Estimates, from a fitted model

Columns: ML-estimated melting temperature [K]; ML-estimated enthalpy of formation [eV/atom]; ML-estimated highest optical phonon frequency [cm^-1]; ML-estimated Debye temperature [kelvins]
K3Sb2I9 is 772, -0.88, 170, 120
Li2Nd is 698, -0.02, 300, 200
La2Co2.906Rh0.04 is 1112, -0.14, 240, 180
Ho2Sc2B2O9 is 2075, -3.60, 1200, 540
RhB is 2014, -0.43, 530, 520
PH5 is 124, 0.05, 2600, 230
SnMn is 1144, -0.09, 220, 300
tellurium dibromide is 495, -0.32, 220, 130